Properties predicted by machine learning for known or invented materials (not first-principles results)

| Formula | Space group | Functional | Minimum plasma frequency [eV] |
|---|---|---|---|
| tetragonal SrFe2C2 | I4/mmm, #139 | ML-r2SCAN | 1.4 |
| tetragonal BaPdPuSe3 | I41md, #109 | ML-r²SCAN+rVV10 | 0.2 |
| tetragonal ScPd14As | P4/mmm, #123 | ML-r2SCAN | 3.2 |
| tetragonal SrPt7 | I-42m, #121 | ML-r2SCAN | 3.6 |
| tetragonal La2Mn4Sn3Nb | P-4m2, #115 | ML-r2SCAN | 1.1 |
| ErGa4 | Imma | ML-r2SCAN | 4.2 |
| Ni3In4 | C2/m | ML-r2SCAN | 4.3 |
| triclinic Sc3Zr3MnSb2 | P-1, #2 | ML-r2SCAN | 1.3 |